Rough figures, taken from calculations and perturbed at random

| crystal | space group | case | theory | remark | result |
|---|---|---|---|---|---|
| Si-I | - | one O atom in an interstitial position in the first coordination shell of H at an interstitial site | approximate HSE06 | - | complex binding energy for total charge +1 0.29 eV |
| α-Al2O3 | - | C at an O site next to C in place of one O atom | approximate HSE06 | a level of C_O–C_O may be missing | binding energy of the pair in charge state -1 2.23 eV |
| rutile SnO2 | P42/mnm | Ga atom occupying a Sn site beside Ga substituting for Sn | approximate HSE06 | - | energy lowering upon pairing, Ga_Sn(-1) + Ga_Sn(0) → Ga_Sn–Ga_Sn(-1) 0.35 eV |
| crystalline InGaZnO4, with Ga and Zn ordered in rows | - | Al_Ga-O_i complex | approximate HSE06 | - | fixed-charge binding energy (q = -2) 0.18 eV |
| wurtzite ZnO | - | complex of a Mg_Zn substitution and tin replacing a zinc atom | approximate HSE06 | - | binding energy when E_F lies at the valence band's top -0.14 eV |
| wurtzite AlN | - | Zr substituting for Al beside Si on the Al site | approximate HSE06 | the host may rearrange around Si_Al–Zr_Al(-2) | fixed-charge binding energy for Si_Al(-1) + Zr_Al(-1) → Si_Al–Zr_Al(-2) 1.15 eV |
| diamond-cubic Ge | Fd-3m | interstitial hydrogen beside a Si_Ge substitution | approximate HSE06 | - | energy released by the reaction Si_Ge(0) + H_i(+1) → Si_Ge–H_i(+1) -0.03 eV |
| beta-Ga2O3 | C2/m | complex of N on the O site and Zr substituting for Ga | approximate HSE06 | - | binding energy for N_O(0) + Zr_Ga(+1) → N_O–Zr_Ga(+1) -0.57 eV |
| rhombohedral LaAlO3 | - | N_O-Si_Al complex | approximate HSE06 | - | fixed-charge binding energy (q = 0) 0.34 eV |
| β-Si3N4 | - | complex of an Al_Si substitution and a Ti_Si substitution | approximate HSE06 | - | reaction energy gain for Al_Si(0) + Ti_Si(0) → Al_Si–Ti_Si(0) -0.17 eV |
| ferroelectric orthorhombic HfO2 | - | nearest-neighbour pair of interstitial O and the F-on-O substitution | approximate HSE06 | the host may rearrange around F_O–O_i(+1) | stabilization energy of the pair in F_O(+1) + O_i(0) → F_O–O_i(+1) 0.28 eV |
| bixbyite In2O3 | - | nearest-neighbor pair of a Sn atom occupying an In site and Mo in place of one In atom | approximate HSE06 | - | binding energy (positive if they attract) (Fermi level at the conduction band's bottom) -0.41 eV |
| monoclinic ZrO2 | P21/c | interstitial H atom and interstitial F on neighbouring sites | approximate HSE06 | F_i–H_i can rearrange into a lower defect; F_i can rearrange into a lower defect | binding energy (positive if they attract) (F_i(-1) + H_i(+1) → F_i–H_i(0)) 0.83 eV |
| rutile GeO2 | P42/mnm | Si_Ge substitution beside Ga substituting for Ge | approximate HSE06 | - | binding energy of the +1 complex 0.12 eV |
| wurtzite GaN | P63mc | Be-on-Ga substitution and a vacant Ga site on neighbouring sites | approximate HSE06 | Be_Ga–v_Ga(-4) may not be converged; Be_Ga–v_Ga can rearrange into a lower defect | energy lowering upon pairing, Be_Ga(-1) + v_Ga(-3) → Be_Ga–v_Ga(-4) -1.25 eV |
| Hf0.5Zr0.5O2 in hafnia's polar orthorhombic form, with Hf and Zr in alternate (001) planes | - | one Ta atom in place of a host Hf atom and C at a site normally held by O on neighbouring sites | approximate HSE06 | - | binding energy of the complex formed via C_O(-2) + Ta_Hf(-1) → C_O–Ta_Hf(-3) 0.42 eV |